Estimates for ideal, clean interfaces

ML-predicted r2SCAN+rVV10 run on C40 TaGe2(10-11)/tetragonal TaO2(100) finished: work of separation = 1.54 J/m²
ML-predicted r2SCAN+rVV10 run on rhombohedral MoS2(0001)/hexagonal K3Bi(0001) finished: work of separation = 0.43 J/m²
ML-predicted r2SCAN+rVV10 run on F-43m CdTe(111)B on P-3m1 BaMg2As2(0001) finished: work of separation = 0.81 J/m²
ML-predicted r2SCAN+rVV10 run on AgMg(110)/HfN(001) (rock salt structure) interface (remark: this method has passed no lab check, and failed one on pairs that react) finished: work of separation = 1.76 J/m²
ML-predicted r2SCAN+rVV10 run on CsCl-type TmTl(100)/MoSi2-type TaNi2(110) finished: work of separation = 3.34 J/m²
ML-predicted r2SCAN+rVV10 run on tetragonal CoPt(001)/cubic RbCaF3(100) (remark: this method failed a lab check: work of separation) finished: work of separation = 0.6 J/m²
ML-predicted r2SCAN+rVV10 run on Fm-3m Co2FeAl(111) on Fm-3m NiO(100) (remark: this method failed a lab check: work of separation) finished: work of separation = 1.3 J/m²
ML-predicted r2SCAN+rVV10 run on α-Po(100)/fluorite CaF2(110) (remark: this method failed a lab check: work of separation) finished: work of separation = 0.25 J/m²
ML-predicted r2SCAN+rVV10 run on Os(0001)/LaAlO3(10−14) (rhombohedral perovskite structure) interface (remark: this method failed a lab check: a work of adhesion's change between two substrates) finished: work of separation = 1.54 J/m²
ML-predicted r2SCAN+rVV10 run on hexagonal Ti(10-11)/C15 HfMo2(110) finished: work of separation = 4.63 J/m²
ML-predicted r2SCAN+rVV10 run on Pmmn Ag3Sn(100) on P63/mmc Tl(10-10) finished: work of separation = 1.12 J/m²
ML-predicted r2SCAN+rVV10 run on I-43d Y2C3(100) on P4/mmm FePt(001) finished: work of separation = 2.76 J/m²